Surrogate-model predictions

ML-estimated HSE06 run on monoclinic ZrO2 (space group P21/c), P on Zr's site next to interstitial K (remark: shallow levels aren't counted) finished: (+2/0) level relative to the valence band maximum = 3.9 eV
surrogate HSE06 run on cubic Y2O3 (space group Ia-3, No. 206), Fe–Hf defect pair (Fe_Y–Hf_Y) finished: binding energy of the complex (positive if bound) for n-type limit, EF = Ec = 0.24 eV